Estimates for ideal, clean interfaces

Q: What does ML-estimated r²SCAN+rVV10 give for the fluorite-structured SrF<sub>2</sub>(110)/Pt<sub>3</sub>Sn(111) interface (remark: this method failed a lab check: a work of adhesion's change between two substrates)?
A: The work of separation is 0.51 J/m².

Q: What does ML-estimated r²SCAN+rVV10 give for V<sub>3</sub>B<sub>2</sub>(201)/HgF<sub>2</sub>(100) (remark: this method failed a lab check: work of separation)?
A: The work of separation is 4.1 J/m².

Q: What does ML-estimated r²SCAN+rVV10 give for R-3m RbLuO2(10-14) on P-3m1 SrMg2As2(0001)?
A: The work of separation is 0.85 J/m².

Q: What does ML-estimated r²SCAN+rVV10 give for ScRh<sub>3</sub>(110)/CdTe(110) (remark: this method failed a lab check: work of separation)?
A: The work of separation is 2.09 J/m².

Task: estimate the ML-estimated r²SCAN+rVV10 result for ThSe<sub>2</sub>(101)/SrGa<sub>2</sub>Te<sub>4</sub>(010).
Answer: work of separation 0.39 J/m²

Q: What does ML-estimated r²SCAN+rVV10 give for Ni<sub>3</sub>S<sub>2</sub>(10-11)/MgSe<sub>2</sub>(100) (remark: this method failed a lab check: work of separation)?
A: The work of separation is 0.57 J/m².

Task: estimate the ML-estimated r²SCAN+rVV10 result for CoSn<sub>2</sub>(101)/Nb<sub>5</sub>Se<sub>4</sub>(100).
Answer: work of separation 0.77 J/m²

Task: estimate the ML-estimated r²SCAN+rVV10 result for tetragonal BaTiO<sub>3</sub>(100)/LaSeF(10-10).
Answer: work of separation 0.89 J/m²

Q: What does ML-estimated r²SCAN+rVV10 give for GaF<sub>3</sub>(0001)/SnWO<sub>4</sub>(010)?
A: The work of separation is 0.84 J/m².

Task: estimate the ML-estimated r²SCAN+rVV10 result for Ta<sub>2</sub>Ni(110)/ZnPdF<sub>6</sub>(0001) (remark: this method failed a lab check: work of separation).
Answer: work of separation 6.73 J/m²

Q: What does ML-estimated r²SCAN+rVV10 give for R-3m CsICl2(01-12) on Fm-3m ZrO2(111)?
A: The work of separation is 0.3 J/m².

Task: estimate the ML-estimated r²SCAN+rVV10 result for Xe(100)/AlInAs<sub>2</sub>(100) [zincblende (110)].
Answer: work of separation 0.17 J/m²

Task: estimate the ML-estimated r²SCAN+rVV10 result for Mo<sub>3</sub>Ge(110)/V<sub>2</sub>C(110).
Answer: work of separation 6.4 J/m²

Task: estimate the ML-estimated r²SCAN+rVV10 result for AgCoO<sub>2</sub>(0001)/Nb<sub>2</sub>O<sub>5</sub>(100).
Answer: work of separation 1.26 J/m²

Q: What does ML-estimated r²SCAN+rVV10 give for I41/a SrZnF4(101) on P4/nmm TmOI(001)?
A: The work of separation is 0.26 J/m².

Q: What does ML-estimated r²SCAN+rVV10 give for V<sub>3</sub>Sb(111)/tetragonal HfO<sub>2</sub>(101) (remark: this method failed a lab check: work of separation)?
A: The work of separation is 2.11 J/m².